| Crystal | Symmetry | Method | Estimated smallest direct gap [eV] |
|---|---|---|---|
| lithium mercury indium chloride (LiHgInCl<sub>6</sub>) | P312 | ML-r2SCAN+rVV10 | 3.0 |